Surrogate-model predictions for real and hypothetical materials (not first-principles results):

| crystal | space group | method | resistivity–mean free path product (ρλ) [×10⁻¹⁶ Ω m²] |
|---|---|---|---|
| TaSc2Mg12La | #111 | ML-r²SCAN | 25.0 |